Estimated by a model fitted to DFT

{"compound": "Im-3m W(110) on Pbam Bi2Al4O9(100)", "method": "ML-predicted r2SCAN+rVV10", "remark": "this method failed a lab check: work of separation", "work of separation (WoS) [J m-2]": 0.47}
{"compound": "F-43m TiCoSb(110) on I-42d AgGaSe2(101)", "method": "ML-predicted r2SCAN+rVV10", "work of separation (WoS) [J m-2]": 1.57}